Formula; Method; Remark; Schottky barrier Φn [eV]
L12 NbIr₃(111) on an orthorhombic Bi₂O₂S(110) substrate; ML-r²SCAN+rVV10 with HSE06 band edges; this method failed a lab check; -0.2
Pm-3m FeRh(100) on Fm-3m Rb2O(111); ML-r²SCAN+rVV10 with HSE06 band edges; this method failed a lab check; 1.9
rock-salt PaN(110) on a pyrochlore La₂Zr₂O₇(110) substrate; ML-r²SCAN+rVV10 with HSE06 band edges; this method failed a lab check; 1.1
orthorhombic YGe₃(010) on a rhombohedral RbLuS₂(10-14) substrate; ML-r²SCAN+rVV10 with HSE06 band edges; this method failed a lab check; 0.5
cubic Mo₃Ga(100) on a monoclinic Bi₂In₄S₉(100) substrate; ML-r²SCAN+rVV10 with HSE06 band edges; this method failed a lab check; 0.3
cubic TaN(100) on a β-ZrMo₂O₈(20-1) substrate; ML-r²SCAN+rVV10 with HSE06 band edges; this method failed a lab check; 0.4
tetragonal TiAl(101) on a hexagonal BaAgSb(0001) substrate; ML-r²SCAN+rVV10 with HSE06 band edges; this method failed a lab check; 0.8
Ccce AuSn4(010) on Pnma Ba3GeO(010); ML-r²SCAN+rVV10 with HSE06 band edges; this method failed a lab check; 0.6
cubic PtSn₂(111) on a cubic Bi₄Si₃O₁₂(100) substrate; ML-r²SCAN+rVV10 with HSE06 band edges; this method failed a lab check; 2.0
orthorhombic Ta₅B₆(010) on an orthorhombic ZnSb(010) substrate; ML-r²SCAN+rVV10 with HSE06 band edges; this method failed a lab check; 0.5
orthorhombic AuSn₄(110) on a tetragonal Bi₂OS₂(001) substrate; ML-r²SCAN+rVV10 with HSE06 band edges; this method failed a lab check; -0.4
fcc Au(111) on a cubic Dy₂O₃(110) substrate; ML-r²SCAN+rVV10 with HSE06 band edges; "this method failed a lab check; 4f levels left out"; 3.1
fcc Ag(111) on a c-BN(111)B substrate, coincidence cell 3; ML-r²SCAN+rVV10 with HSE06 band edges; this method failed a lab check; 3.8
fcc Al(110) on a hexagonal CaTa₄O₁₁(11-22) substrate; ML-r²SCAN+rVV10 with HSE06 band edges; this method failed a lab check; 0.7
orthorhombic Ir₃Si₄(100) on a rhombohedral InF₃(01-12) substrate, coincidence cell 2; ML-r²SCAN+rVV10 with HSE06 band edges; this method failed a lab check; 0.6
monoclinic Ni₃Sn₄(001) on a rhombohedral Ba₃As₂O₈(0001) substrate; ML-r²SCAN+rVV10 with HSE06 band edges; this method failed a lab check; 2.3